Task: estimate the ML-r2SCAN+rVV10 with HSE06 band edges result for the cubic Rb2O(111)/hexagonal PbI2(0001) [4H polytype] heterojunction, fit 2.
Answer: VBO (film relative to the substrate) 1.91 eV

Task: estimate the ML-r2SCAN+rVV10 with HSE06 band edges result for the cubic PbS(100)/rhombohedral CuRhO2(01-12) heterojunction.
Answer: VBO (film relative to the substrate) 0.58 eV